We used a machine-learned model to estimate what the named method would give for every value below; these are not calculations or measurements. Some random noise has been added.

For a single Pt interstitial at the buried interface of amorphous ScTaO4-covered Si(001) (remark: an idealized interface; a learned potential made the glass), the segregation energy (final minus initial energy as the dopant leaves the semiconductor interior for the best interface site) at the ML-estimated r2SCAN level of theory is about -0.3 eV.
Note on Au at an interstitial site at the junction of Ta2B and Si(111) (remark: an idealized interface): segregation energy per atom (most stable interface position minus a position inside the semiconductor) with ML-estimated r2SCAN is -2.7 eV.
What does ML-estimated r2SCAN+rVV10 give for the work of separation (relaxed, with the impurity staying on whichever surface gives the lower energy) of Fe2P-type Pd2Si(11-21) covered first with 1 ML of F and then with Hf(0001) (remark: this method has passed no lab check, and failed one on pairs that react)? 0.4 J/m2.
According to ML-estimated r2SCAN, the energy of segregation (dopant at the optimal interface site minus dopant in the semiconductor) for an interface between TaRh3 and Ge(110) containing a single Bi atom replacing Ge (remark: an idealized interface) equals about -1.7 eV.
With exchange and correlation described by ML-estimated HSE06, the binding energy (cost of moving the two defects far apart, all species neutral) for substitutional O on the Ge site adjacent to In occupying one Ge site in SiGe, ordered as zinc blende (the real alloy is random) is 1.3 eV.
